{"formula": "Rb2MgGa3F12", "sg": "Pn-3m", "xc": "ML-r2SCAN, from the Fermi surface", "mean plasma frequency [eV]": 2.35}
{"formula": "triclinic CsNaLiInP2", "sg": "P1, No. 1", "xc": "ML-r2SCAN meta-GGA", "electronic permittivity by r2SCAN": 6.53}
{"formula": "monolayer SnS2 on In(101)", "xc": "ML-r2SCAN+rVV10", "unrelaxed work of separation [J/m²]": 0.61}
{"formula": "triclinic InGa3Sn", "sg": "P-1, No. 2", "case": "(0 0 1) surface plane", "xc": "ML-r2SCAN meta-GGA", "adsorption energy of H by r2SCAN [eV]": 0.38}